{"compound": "Al3YCaO7", "space_group": "P2_1", "method": "ML-r2SCAN", "remark": "without LO-TO splitting", "ω_max(Γ) [cm^-1]": 922}
{"compound": "ScInCoO4", "space_group": "Imma", "method": "ML-r2SCAN+U", "remark": "without LO-TO splitting", "ω_max(Γ) [cm^-1]": 632}
{"compound": "YAgZn4", "space_group": "P6/mmm", "method": "ML-r2SCAN", "remark": "without LO-TO splitting", "ω_max(Γ) [cm^-1]": 219}
{"compound": "HfCu3O5", "space_group": "C2", "method": "ML-B3LYP", "remark": "without LO-TO splitting", "ω_max(Γ) [cm^-1]": 696}
{"compound": "CrGeMoO6", "space_group": "Pna21", "method": "ML-r2SCAN", "remark": "without LO-TO splitting", "ω_max(Γ) [cm^-1]": 823}
{"compound": "HfGa2ZnS6", "space_group": "P-1", "method": "ML-r2SCAN", "remark": "without LO-TO splitting", "ω_max(Γ) [cm^-1]": 400}
{"compound": "In2Ge3Se6", "space_group": "R3m", "method": "ML-r2SCAN+rVV10", "remark": "without LO-TO splitting", "ω_max(Γ) [cm^-1]": 234}
{"compound": "Ga2Nd6SiO14", "space_group": "R3m", "method": "ML-r2SCAN", "remark": "without LO-TO splitting", "ω_max(Γ) [cm^-1]": 884}
{"compound": "C8H16CuIN4S2", "space_group": "P2_1", "method": "ML-r2SCAN+rVV10", "remark": "without LO-TO splitting", "ω_max(Γ) [cm^-1]": 3444}
{"compound": "Na2CrZrSe4", "space_group": "C2/m", "method": "ML-r2SCAN", "remark": "without LO-TO splitting", "ω_max(Γ) [cm^-1]": 251}
{"compound": "VAlO4", "space_group": "C2/m", "method": "ML-r2SCANh", "remark": "without LO-TO splitting", "ω_max(Γ) [cm^-1]": 1001}
{"compound": "ordered Cd0.5Hg0.5O", "space_group": "C2/c", "method": "ML-r2SCAN", "remark": "without LO-TO splitting", "ω_max(Γ) [cm^-1]": 606}